Estimates, from a fitted model

Columns: ML-estimated band gap E_g [eV]; ML-estimated Young modulus [GPa]
CsErZnS3 = 3.33 51
AgAsNa2Se3 = 1.92 27.6
Tl2Cu2GeS4 = 1.80 50.1
Sr6BiB3S12 = 2.39 49.1
MgGeSb = 0.55 63
Cd3Sb2O8 = 2.95 144
Yb2SiAg2Se6 = 1.50 54
Cd0.06Ca0.94O = 6.19 180
AgBPt3S8 = 1.28 57
BaNd4O7 = 4.67 144
RbDyZnTe2.94Se0.06 = 1.72 34.3
LiGa0.48In0.52Te2 = 1.81 31.8
Zn12Ge17B7.6Cr0.4O58 (P-4) = 4.51 128
olivine-type Ca2GeS4 = 2.96 53
Sr2BP2Cl = 2.16 50.0
Pr2VBO7 = 3.10 124
MnSb2WO7 = 2.34 86
MgGa2S3.41Te0.59 = 3.24 57
SrC2La2O8 = 6.35 106
Na2CdGeSe4 = 2.38 31.8
BiOBr0.94I0.06 = 2.42 55
Ga0.9979Co0.0021N = 3.33 286
EuCdCuS3 = 1.84 65
Ga1.9Cu0.1Se2.65 = 1.96 57